# ML estimates (not first-principles results)

Ag4Mo6H3SN6F4 [C2/c] was studied in ML-r²SCAN, where its modulus of rigidity equals 45.0 GPa.
Within ML-HSE06, chromium substituting for indium (Cr_In) in InAgGeTe4 [I-4] (remark: further charges may be stable) is found to have an ε(−1/0) − Ev of 0.45 eV.
Within ML-r2SCAN+rVV10 with HSE06 band edges, 1L-SnO/Cr(110) (remark: this method failed a lab check) is found to have a Schottky barrier Φn of 1.68 eV.
an amorphous SiO2/HfO2 stack with an oxide layer whose cations are 50% barium and 50% holmium was studied in ML-r²SCAN (remark: a learned potential made the glass; this method failed a lab check; the HfO2 is largely crystalline), where its Vt shift equals -0.921 V.
Within ML-r2SCAN+rVV10 with HSE06 band edges, CuZn(110) in contact with Sr-terminated SrHfO3(010) (orthorhombic perovskite structure) is found to have a Schottky barrier Φn of 2.71 eV.
strontium rhodium protactinium oxide (Sr4RhPaO8) [Cm] was studied in ML-r²SCAN, where its clamped-ion dielectric permittivity ε(∞) equals 4.39.
Within ML-r²SCAN, BaMn2AgBiS5 [C2/m] (remark: without LO-TO splitting) is found to have a highest Γ-point phonon frequency of 305 cm^-1.
the (10-11) Se3Mg surface [P63/mmc] was studied in ML-r²SCAN, where its electron work function equals 5.16 eV.
Within ML-r²SCAN, a dilute In impurity in bcc Nb is found to have an impurity solution energy relative to its pure element of -0.33 eV.
V6NiRu5 intermetallic [Immm] was studied in ML-r²SCAN, where its modulus of rigidity equals 95 GPa.
Bi8Pb4Hg2Pt15Te2 [R-3m] was studied in ML-r2SCAN+rVV10, where its enthalpy of formation equals -0.25 eV/atom.
Within ML-r²SCAN, titanium zirconium carbide (Ti2ZrC3) [Pnna] is found to have a bulk modulus B0 of 246 GPa.